## TiNiSb [P-62m, No. 189]
ML-DFT (r2SCAN) results
Curie Weiss temperature: -1 K

## Tb2SiB3Ir6 [I-4m2, No. 119]
ML-DFT (r2SCAN) results
remark: 4f moments left out
Curie Weiss temperature: 61 K